Estimated by a model fitted to DFT

| compound | space group | system | method | result |
|---|---|---|---|---|
| diamond cubic Si | Fd-3m | Ni interstitial immediately neighbouring one C atom in an interstitial position | surrogate HSE06 | binding energy (positive if they attract) (C_i(-1) + Ni_i(0) → C_i–Ni_i(-1)) 0.92 eV |
| wurtzite GaN | - | Cl at an interstitial site and one Ga atom in place of a host N atom on neighbouring sites | ML-predicted HSE06 | binding energy of the pair in charge state +3 0.67 eV |
| monoclinic HfO2 | - | Sn_Hf-Cr_i complex | ML-HSE06 | binding energy of the -2 complex 0.54 eV |
| c-BN | - | substitutional Zn on the B site and a vacancy on the B sublattice on neighbouring sites | ML-estimated HSE06 | neutral-state association energy 1.66 eV |
| beta-Ga2O3 | C2/m | sodium atom at an interstitial site next to a nickel interstitial | ML-HSE06 | energy gain upon Na_i(+1) + Ni_i(+2) → Na_i–Ni_i(+3) -0.64 eV |
| germanium | - | nearest-neighbour pair of N on the Ge sublattice and Zn substituting for Ge | surrogate HSE06 | E_B (neutral) 1.72 eV |
| monoclinic ZrO2 | - | lutetium in place of one zirconium atom paired with nitrogen on the oxygen site | ML-HSE06 | binding energy (positive if they attract) (Lu_Zr(+1) + N_O(+5) → Lu_Zr–N_O(+6)) 1.05 eV |
| beta-Si3N4 | - | Mn_i interstitial beside B on the Si site | ML-estimated HSE06 | charge-conserving binding energy for B_Si(-1) + Mn_i(0) → B_Si–Mn_i(-1) 0.55 eV |